Surrogate-model predictions

Q: What does surrogate HSE06 give for a defect pair of the Cu interstitial and substitutional B on the Al site (Cu_i–B_Al) in sapphire (Al2O3)?
A: The E_bind for (B_Al–Cu_i)′ from B_Al^{×} + Cu_i′ (energy cost of separating the pair) is 2.87 eV.

Q: What does ML-HSE06 give for a defect pair of the O interstitial and the Mn interstitial (O_i–Mn_i) in beta-Si3N4?
A: The E_bind for (Mn_i–O_i)^{•} from Mn_i^{•} + O_i^{×} (energy cost of separating the pair) is 2.14 eV.

Task: estimate the estimated HSE06 result for a defect pair of substitutional Se on the N site and substitutional As on the N site (Se_N–As_N) in wurtzite GaN.
Answer: E_bind for EF = Ev + Eg/2 (energy cost of separating the pair) 0 eV

Q: What does ML-predicted HSE06 give for a defect pair of substitutional Fe on the Hf site and substitutional Al on the Hf site (Fe_Hf–Al_Hf) in m-HfO2?
A: The E_bind for (Al_Hf–Fe_Hf)^{•} from Al_Hf^{×} + Fe_Hf^{•} (energy cost of separating the pair) is 0.55 eV.

Q: What does estimated HSE06 give for a defect pair of substitutional Fe on the Al site and substitutional Be on the Al site (Fe_Al–Be_Al) in wurtzite AlN (space group P63mc)?
A: The E_bind for p-type limit, EF = Ev (energy cost of separating the pair) is 0.14 eV.

Task: estimate the ML-HSE06 result for interstitial F next to interstitial vanadium (V, which isn't a vacancy) in diamond-cubic Ge (space group Fd-3m).
Answer: E_bind for neutral defects (energy cost of separating the pair) 1.43 eV

Task: estimate the ML-HSE06 result for Fe on Zn's site next to K on Zn's site in wurtzite ZnO (space group P63mc).
Answer: E_bind for (Fe_Zn–K_Zn)^{×} from Fe_Zn^{•} + K_Zn′ (energy cost of separating the pair) 0.67 eV

Q: What does ML-estimated HSE06 give for a defect pair of substitutional B on the C site and substitutional Ag on the C site (B_C–Ag_C) in 4H-SiC?
A: The E_bind for EF = Ev + Eg/2 (energy cost of separating the pair) is 0.65 eV.

Q: What does estimated HSE06 give for a defect pair of an O-site vacancy and substitutional Sc on the Si site (V_O–Sc_Si) in zircon-type HfSiO4?
A: The E_bind for (Sc_Si–V_O)′ from Sc_Si′ + V_O^{×} (energy cost of separating the pair) is 0.36 eV.

Task: estimate the ML-estimated HSE06 result for a defect pair of substitutional Sr on the Si site and substitutional Cl on the N site (Sr_Si–Cl_N) in orthorhombic Si2N2O (space group Cmc21).
Answer: E_bind for (Cl_N–Sr_Si)^{•} from Cl_N^{••} + Sr_Si′ (energy cost of separating the pair) 2.99 eV

Q: What does ML-estimated HSE06 give for a defect pair of the Ni interstitial and substitutional Re on the Mo site (Ni_i–Re_Mo) in molybdenite (MoS2) (space group P63/mmc)?
A: The E_bind for (Re_Mo–Ni_i)^{••} from Re_Mo^{•} + Ni_i^{•} (energy cost of separating the pair) is -0.55 eV.

Task: estimate the surrogate HSE06 result for As on In's site next to Ni on In's site in zinc-blende InP (space group F-43m).
Answer: E_bind for (As_In–Ni_In)^{•} from As_In^{••} + Ni_In′ (energy cost of separating the pair) 0.58 eV

Q: What does ML-predicted HSE06 give for a defect pair of the Li interstitial and As on the Ga site (Li_i–As_Ga) in zinc-blende GaAs (space group F-43m)?
A: The E_bind for (As_Ga–Li_i)^{•••} from As_Ga^{••} + Li_i^{•} (energy cost of separating the pair) is -0.71 eV.

Q: What does estimated HSE06 give for a defect pair of the Li interstitial and Te at a substitutional site (Li_i–Te_Si) in c-Si?
A: The E_bind for neutral defects (energy cost of separating the pair) is 0.43 eV.

Q: What does estimated HSE06 give for a defect pair of the Cu interstitial and substitutional B on the Sn site (Cu_i–B_Sn) in tetragonal rutile SnO2?
A: The E_bind for (B_Sn–Cu_i)^{•} from B_Sn′ + Cu_i^{••} (energy cost of separating the pair) is 2.2 eV.

Q: What does ML-predicted HSE06 give for a defect pair of substitutional As on the Zr site and substitutional As on the O site (As_Zr–As_O) in m-ZrO2?
A: The E_bind for (As_O–As_Zr)^{••••••••} from As_O^{•••••••} + As_Zr^{•} (energy cost of separating the pair) is -0.3 eV.